However they are worded, all statements below give machine-learned estimates of the named method's results, not calculations or measurements. Some random noise has been added.

For the impurity-modified work of separation of AlF3(01-12) (rhombohedral trifluoride structure) coated with Al3Sc(111), with 9.7 atoms of B per square nanometre at the boundary (remark: not checked against measurements), surrogate r2SCAN yields 0.5 J/m2.
What does surrogate HSE06 give for the pairwise binding energy of the Ca-on-Si substitution paired with Pd on the Ge sublattice at nearest-neighbour distance in SiGe (F-43m) (remark: all defects neutral)? about 1.78 eV.
If surrogate HSE06 is used for one Nb atom in an interstitial position adjacent to a vacant N site in orthorhombic Si2N2O, the resulting pair stabilization energy (energy saved by combining two neutral defects into a neutral complex) is 4.04 eV.
The surrogate r2SCAN+rVV10 functional places the relaxed work of separation for Ce(111) bonded to α-MoB-type MoB(110) with 0.38 ML of B in between (remark: this method has passed no lab check, and failed one on pairs that react) at about 4.2 J/m2.
The relaxed interfacial work of separation for the interface between Pt(001) and NaTaO3(120) (orthorhombic perovskite structure) containing 8.9 atoms/nm² of O (remark: this method failed a lab check: a work of adhesion's change between two substrates), according to surrogate r2SCAN+rVV10, is about 0.59 J/m2.
Question: For the 1NN complex of one Hf atom in an interstitial position with one Mg atom in place of a host Ge atom in SiGe, what is the association energy (energy released on pairing, with all species neutral) in surrogate HSE06? Answer: 2.66 eV.
The predicted pair binding energy (energy of the isolated neutral defects minus that of the neutral pair) for a single Ni atom replacing Si with Li occupying one Si site as its nearest neighbour in SiGe, using surrogate HSE06, is about 0.6 eV.
For reference, the surrogate HSE06 neutral-pair binding energy (positive when the pair is more stable than its separate neutral parts) for a pair of adjacent defects in SiGe comprising a single Pt interstitial and one S atom in an interstitial position is 0.79 eV.
Within surrogate HSE06, the defect-pair binding energy for a single Ag interstitial immediately neighbouring the Na_i defect in Si (Fd-3m) (remark: all defects neutral) comes to 0.91 eV.
The entry for a defect pair in GeO2 (P42/mnm) with the O monovacancy next to the Pt_i defect records the surrogate HSE06 pair stabilization energy (energy saved by combining two neutral defects into a neutral complex) as 4.4 eV.
Our surrogate r2SCAN estimate of the segregation energy (minimum dopant energy over interface sites minus its energy within the semiconductor) for P substituting for Si in the interfacial region of RhGa/Si(001) (remark: an idealized interface) is about -1.1 eV.
For a system consisting of the P vacancy next to one Y atom in place of a host In atom in InP (F-43m), the surrogate HSE06 neutral-pair binding energy (positive when the pair is more stable than its separate neutral parts) is about 0.75 eV.
The surrogate HSE06 prediction for the pair binding energy (energy of the isolated neutral defects minus that of the neutral pair) of Al at an interstitial site directly beside Pd substituting for Zn in zinc-blende ZnTe is 2.8 eV.
